Estimates, from a fitted model

compound | ML-estimated enthalpy of formation from the elements [eV per atom]
Ti2NiRh, -0.54
Lu2Se3, -2.02
Ag4Ge4Sm3Tm, -0.68
RbAlH4 (Pnma), -0.28
Na3WO4F, -2.43
Pr6TmSbO13, -3.43
Ti7In, -0.11
FeFS, -1.44